Compound; Space group; Method; Remark; R2SCAN gap with the coupling [eV]
Na2TbAl6Tl5F28; No. 166; ML-r2SCAN with spin–orbit coupling; 4f levels left out; 5.25
Tl2CuNbO4; No. 70; ML-r2SCAN with spin–orbit coupling; -; 1.56
TlAgSr2Cl6; No. 146; ML-r2SCAN with spin–orbit coupling; -; 3.85
TlAc(CO3)2; No. 15; ML-r2SCAN with spin–orbit coupling; -; 4.64